Estimates, from a fitted model

Columns: ML-estimated mean atomic volume [Å³/atom]; ML-estimated Debye temperature Θ_D [K]; ML-estimated shear modulus G [GPa]; ML-estimated thermal conductivity [W/(m K)]
Ca₁.₈₅Au₀.₁₅AsI: 30.5 220 19.7 1.14
CuP10H10Cl2O4: 14.62 290 10.2 2.48
LiNiGe₀.₂₅Ag₀.₇₅F₆: 11.76 310 20.5 1.68
Br₉K₃Sb₂: 35.9 140 6.8 0.407
Lu₀.₈Ge₂H₀.₂: 18.25 280 48.7 17.3
EuNaPS₄: 24.0 240 14.3 1.33
NaCu2F5: 11.96 340 23.2 2.17
AuSc₅Eu: 26.0 220 22.7 1.46
V₂Ni₃TePb₃O₁₄: 13.27 320 36.4 1.52
H₅₆PbC₂₄Cl₉O₄: 10.19 240 4.93 1.53
Ti₆Li₂Se₁₃: 21.1 240 23.8 1.06
H₇TeIO₁₀: 10.29 290 14.6 1.32
CsLi₅SC₆O₃F₄: 13.14 320 15.5 1.56
VCsN₃: 19.15 260 20.8 2.93
MnH₄CSeSn: 14.10 240 13.8 2.09
Al₈Sr₁₄Si₃: 32.9 240 17.9 0.91
Si5AgH5N3ClO3: 13.72 340 16.6 2.14
CoMn₂Li₂KF₁₀: 12.16 410 29.3 1.79
Sc₃CsGe₂P₆O₂₅: 13.73 510 44.3 3.08
K₂As₃: 31.8 200 10.2 1.23
Rb3InGeSe5: 32.7 150 9.2 0.56
Ag₅V₂KGeO₁₀: 14.31 250 19.4 0.72
Na₂CuH₄Se₂O₁₀: 10.94 360 20.3 2.03
ErTeClO3 (Pnma): 18.88 230 20.3 1.70
Mn8Te: 14.36 350 56 5.2
Cs2ScPt4O10F: 15.34 270 38.1 2.56
SnHgTl₂Se₄: 27.8 130 12.4 0.390
LaB₃Pd₁₅N₉F₁₅: 13.18 280 29.3 3.49
TlCe₂: 31.2 150 21.0 1.88
Zn₁₆Nb: 15.06 330 48.8 37.7
Sr3Nd2Gd3Fe5O18: 12.73 440 73 3.05
PtSrF₆: 14.33 200 12.5 1.12